Neural-network predictions

Rb2Cu2ZrS4 (P-1), evaluated at temperature T = 300 K by ML-r²SCAN+rVV10 -> frequency ω at which the normalized cumulative κL reaches 50% 36 cm^-1
Ba4Sn11NbO16 (Pm), at 300 K by ML-r²SCAN+U -> frequency ω at which the normalized cumulative κL reaches 50% 33 cm^-1
ordered Ba1.5Ca0.5RaO3 (C2/m), evaluated at temperature T = 300 K by ML-r2SCAN -> frequency ω at which the normalized cumulative κL reaches 50% 46 cm^-1
Cu2SiS3 (Cmc2_1), evaluated at temperature T = 300 K by ML-r2SCAN -> frequency ω at which the normalized cumulative κL reaches 50% 37 cm^-1
CaZnTeSe (R3m), at 300 K by ML-r²SCAN+rVV10 -> frequency ω at which the normalized cumulative κL reaches 50% 39 cm^-1
Lu8Fe8S3O21 (Pnma), evaluated at temperature T = 300 K by ML-r²SCAN+U -> frequency ω at which the normalized cumulative κL reaches 50% 44 cm^-1
La2MgTe4 (Fd-3m), evaluated at temperature T = 300 K by ML-r²SCAN+rVV10 -> frequency ω at which the normalized cumulative κL reaches 50% 24 cm^-1
NiVO3Br (P-1), evaluated at temperature T = 300 K by ML-r2SCAN -> frequency ω at which the normalized cumulative κL reaches 50% 63 cm^-1
AgScS2 (Pmn2_1), evaluated at temperature T = 300 K by ML-r²SCAN+rVV10 -> frequency ω at which the normalized cumulative κL reaches 50% 81 cm^-1
MgGa2Se4 (I-4), evaluated at temperature T = 300 K by ML-r²SCAN+rVV10 -> frequency ω at which the normalized cumulative κL reaches 50% 39 cm^-1
Sr3Ga3As2SbO14 (P321), evaluated at temperature T = 300 K by ML-r2SCAN -> frequency ω at which the normalized cumulative κL reaches 50% 53 cm^-1
Ra2FeGe2O7 (P-421m), at 300 K by ML-r²SCAN+U -> frequency ω at which the normalized cumulative κL reaches 50% 33 cm^-1